Surrogate-model predictions

- TmTl (110)/Ag2BaS2 (0001) stack: surrogate r²SCAN+rVV10 (remark: this method failed a lab check: work of separation) work per unit area to separate the interface into two free surfaces 1.52 J m-2
- Pd2Ge (10-10)/In (110) stack: surrogate r²SCAN+rVV10 work per unit area to separate the interface into two free surfaces 2.36 J m-2
- ScPtSb (100)/MgSe (100) stack: surrogate r²SCAN+rVV10 work per unit area to separate the interface into two free surfaces 0.94 J m-2
- YbHg (110)/B (11-20) stack: surrogate r²SCAN+rVV10 (remark: this method failed a lab check: work of separation) work per unit area to separate the interface into two free surfaces 2.98 J m-2
- Os (10-10)/TiN (100) stack: surrogate r²SCAN+rVV10 work per unit area to separate the interface into two free surfaces 3.13 J m-2
- Im-3m Ta(110) on Pna21 BeSiN2(100): surrogate r²SCAN+rVV10 (remark: this method failed a lab check: work of separation) work per unit area to separate the interface into two free surfaces 3.26 J m-2
- Pd3S (110)/Zn2SnO4 (100) [spinel (110)] stack: surrogate r²SCAN+rVV10 (remark: this method failed a lab check: work of separation) work per unit area to separate the interface into two free surfaces 1.75 J m-2
- Cr5B3 (101)/Ni (110) stack: surrogate r²SCAN+rVV10 work per unit area to separate the interface into two free surfaces 4.97 J m-2
- KH (110)/ZnGeP2 (101) stack: surrogate r²SCAN+rVV10 work per unit area to separate the interface into two free surfaces 1.13 J m-2
- C2/m TaTe2(20-1) on Fm-3m Pd(111): surrogate r²SCAN+rVV10 work per unit area to separate the interface into two free surfaces 1.75 J m-2
- P21/m ZrSe3(001) on P3221 SiO2(10-10): surrogate r²SCAN+rVV10 work per unit area to separate the interface into two free surfaces 0.41 J m-2
- TiC (100)/Nb3B2 (110) stack: surrogate r²SCAN+rVV10 work per unit area to separate the interface into two free surfaces 3.81 J m-2
- FeCo (110)/SrAgP (10-10) stack: surrogate r²SCAN+rVV10 (remark: this method failed a lab check: work of separation) work per unit area to separate the interface into two free surfaces 1.7 J m-2
- R-3c LaAlO3(11-20) on Pm-3m Sr3BiN(110): surrogate r²SCAN+rVV10 work per unit area to separate the interface into two free surfaces 1.02 J m-2
- P21/m HfTe3(001) on R-3m PtCoO2(0001): surrogate r²SCAN+rVV10 work per unit area to separate the interface into two free surfaces 2.91 J m-2
- Nb3Si2 (100)/AgI (110) stack: surrogate r²SCAN+rVV10 (remark: this method failed a lab check: work of separation) work per unit area to separate the interface into two free surfaces 1.8 J m-2
- W (110) on Li2SiO3 (100): surrogate r²SCAN+rVV10 (remark: this method failed a lab check: a work of adhesion's change between two substrates) reversible work per unit area to separate the interface into two free surfaces 0.77 J m-2
- TeO2 (101)/CdTe (100) stack: surrogate r²SCAN+rVV10 work per unit area to separate the interface into two free surfaces 0.38 J m-2
- LaAsTe (101)/Cu2CdSnS4 (001) stack: surrogate r²SCAN+rVV10 work per unit area to separate the interface into two free surfaces 0.51 J m-2
- Mg (0001) on polar orthorhombic hafnia-type ZrO2 (100): surrogate r²SCAN+rVV10 (remark: this method failed a lab check: a work of adhesion's change between two substrates) reversible work per unit area to separate the interface into two free surfaces 1 J m-2
- Sb2Te (0001)/Au (100) stack: surrogate r²SCAN+rVV10 work per unit area to separate the interface into two free surfaces 1.24 J m-2
- TaAs (001)/RuGa2 (010) stack: surrogate r²SCAN+rVV10 (remark: this method failed a lab check: work of separation) work per unit area to separate the interface into two free surfaces 2.6 J m-2
- PrPt2 (111)/Ir (111) stack: surrogate r²SCAN+rVV10 work per unit area to separate the interface into two free surfaces 4.22 J m-2
- AlF3 (11-20)/CsCl (110) stack: surrogate r²SCAN+rVV10 work per unit area to separate the interface into two free surfaces 0.31 J m-2
- P63/mmc CuS(0001) on Cmcm ZrSi(001): surrogate r²SCAN+rVV10 work per unit area to separate the interface into two free surfaces 2.14 J m-2
- Pnma SrSnO3(010) on Fd-3m CoAl2O4(100): surrogate r²SCAN+rVV10 work per unit area to separate the interface into two free surfaces 2.46 J m-2
- P4/mmm TaRu(101) on P42/mnm ZnSb2O6(100): surrogate r²SCAN+rVV10 (remark: this method failed a lab check: work of separation) work per unit area to separate the interface into two free surfaces 4.45 J m-2
- YPt2 (110)/LaBr3 (11-20) stack: surrogate r²SCAN+rVV10 (remark: this method failed a lab check: work of separation) work per unit area to separate the interface into two free surfaces 0.84 J m-2
- Ru (10-11)/Re (0001) stack: surrogate r²SCAN+rVV10 work per unit area to separate the interface into two free surfaces 6.16 J m-2
- P63/mmc Ti3AlC2(0001) on Pm-3m LaPd3(111): surrogate r²SCAN+rVV10 work per unit area to separate the interface into two free surfaces 3.8 J m-2
- RbCl (100)/RuGe (100) stack: surrogate r²SCAN+rVV10 work per unit area to separate the interface into two free surfaces 0.75 J m-2
- Cr2AlC (0001)/CsS (010) stack: surrogate r²SCAN+rVV10 (remark: this method failed a lab check: work of separation) work per unit area to separate the interface into two free surfaces 1.59 J m-2